Predictions of a model fitted to DFT for possibly hypothetical materials:

crystalline Hf3WC4 on amorphous HfO2
functional: ML-DFT-r2SCAN
remark: a learned potential made the glass
unrelaxed work of separation: 2.05 J/m²

CoV on amorphous HfO2
functional: ML-DFT-r2SCAN
remark: a learned potential made the glass
unrelaxed work of separation: 2.87 J/m²

largely disordered AlCa on top of a-HfO2
functional: ML-DFT-r2SCAN
remark: a learned potential made the glass
unrelaxed work of separation: 2.80 J/m²

Ni3Fe on top of a-Al2O3
functional: ML-DFT-r2SCAN
remark: a learned potential made the glass
unrelaxed work of separation: 1.61 J/m²

crystalline CuSn on top of a-HfO2
functional: ML-DFT-r2SCAN
remark: a learned potential made the glass
unrelaxed work of separation: 0.35 J/m²

crystalline ScPtN2 on top of a-ZrO2
functional: ML-DFT-r2SCAN
remark: a learned potential made the glass
unrelaxed work of separation: 2.49 J/m²

AgLa on top of a-ZrO2
functional: ML-DFT-r2SCAN
remark: a learned potential made the glass
unrelaxed work of separation: 3.38 J/m²

crystalline Zr3Hf on top of a-ZrO2
functional: ML-DFT-r2SCAN
remark: a learned potential made the glass
unrelaxed work of separation: 4.42 J/m²

crystalline NbWC2 on top of a-HfSiO4, with 7 O/nm² at the interface
functional: ML-DFT-r2SCAN
remark: a learned potential made the glass
unrelaxed work of separation: 1.28 J/m²

crystalline Ti3Ag on amorphous HfO2
functional: ML-DFT-r2SCAN
remark: a learned potential made the glass
unrelaxed work of separation: 3.80 J/m²

AlZn on top of a-SiO2
functional: ML-DFT-r2SCAN
remark: a learned potential made the glass
unrelaxed work of separation: 0.54 J/m²

largely disordered AlLu on top of a-ZrO2
functional: ML-DFT-r2SCAN
remark: a learned potential made the glass
unrelaxed work of separation: 4.20 J/m²

SnV on amorphous HfO2
functional: ML-DFT-r2SCAN
remark: a learned potential made the glass
unrelaxed work of separation: 0.70 J/m²

AlCu on top of a-HfO2
functional: ML-DFT-r2SCAN
remark: a learned potential made the glass
unrelaxed work of separation: 1.90 J/m²

Pt3Ti on top of a-HfSiO4
functional: ML-DFT-r2SCAN
remark: a learned potential made the glass
unrelaxed work of separation: 1.17 J/m²

Be3Ir on top of a-HfO2, with 7 O/nm² at the interface
functional: ML-DFT-r2SCAN
remark: a learned potential made the glass
unrelaxed work of separation: 3.95 J/m²